Estimated by a model fitted to DFT

C (space group Fd-3m), Cd_int in the 0 charge state, diamond-cubic by estimated r2SCAN => kinetic barrier to long-range diffusion 4.31 eV
Si, interstitial Fe atoms, q = +2, diamond-cubic by ML-r2SCAN => migration barrier 0.72 eV
SiC (space group P63mc), In_Si–V_Si complex [0], 4H by ML-r2SCAN => diffusion barrier 5.57 eV
GaN (space group P63mc), interstitial Zn atoms in charge state 0, wurtzite by ML-r2SCAN => rate-limiting migration barrier 0.79 eV
Ge, -1 state of Br(Ge) diffusing via V(Ge), diamond-cubic by ML-predicted r2SCAN => diffusion barrier 1.28 eV
BN (space group F-43m), Ge_B-V_B pair with charge -2, zinc-blende by estimated r2SCAN => hopping barrier for long-range diffusion 3.67 eV
MoS2, interstitial Ru atoms in charge state +3, bulk 2H by ML-predicted r2SCAN => long-range migration barrier 1.34 eV
ZnO, Ni on interstitial sites [+1], wurtzite by surrogate r2SCAN => diffusion barrier 0.47 eV
rock-salt MgO, Re on the Mg site paired with a Mg vacancy [-1] by estimated r2SCAN => kinetic barrier to long-range diffusion 2.81 eV
HfO2, substitutional N on the O sublattice diffusing with a O vacancy, q = +1, monoclinic by estimated r2SCAN => rate-limiting migration barrier 2.27 eV
ZnSe (space group F-43m), diffusing Cr interstitials in charge state +3, zinc-blende by ML-predicted r2SCAN => migration barrier 1.07 eV
LiTaO3 (space group R3c), migration of interstitial yttrium, rhombohedral, charge +1 by estimated r2SCAN => diffusion barrier 1.49 eV
ZrO2 (space group P21/c), Si migration by the interstitial mechanism, monoclinic, charge 0 by estimated r2SCAN => migration barrier 2.38 eV
ZrN, Zn_Zr + V_Zr complex, rock-salt by estimated r2SCAN => diffusion barrier 3.42 eV
rutile TiO2, F in interstitial configuration carrying total charge +1 by surrogate r2SCAN => migration energy 1.6 eV
zinc-blende GaAs, interstitially diffusing Ta in the +3 charge state by ML-r2SCAN => migration barrier 1.81 eV